ML estimates for real and hypothetical materials (not calculations)

Tl2CuNbO4 (P1) | ML-DFT-r2SCAN | maximum shear piezoelectric coefficient d: 42 pC/N
AgSc5Se8 (P-42m) | ML-r2SCAN+rVV10 and r2SCAN | maximum shear piezoelectric coefficient d: 5.3 pC/N
SrMgTi2N4 (P4mm) | ML-DFT-r2SCAN | maximum shear piezoelectric coefficient d: 17.5 pC/N
CdGeAs2 (I-42d) | ML-DFT-r2SCAN | maximum shear piezoelectric coefficient d: 3.07 pC/N
Ba5Sr5Te5Se2O3 (R3m) | ML-r2SCAN+rVV10 and r2SCAN | maximum shear piezoelectric coefficient d: 4.3 pC/N
Sr2ScInSe5 (Cmc21) | ML-r2SCAN+rVV10 and r2SCAN | maximum shear piezoelectric coefficient d: 8.7 pC/N
BaCdGeSe4 (Ama2) | ML-r2SCAN+rVV10 and r2SCAN | maximum shear piezoelectric coefficient d: 8.7 pC/N
BaSrTeSe (R3m) | ML-r2SCAN+rVV10 and r2SCAN | maximum shear piezoelectric coefficient d: 1.78 pC/N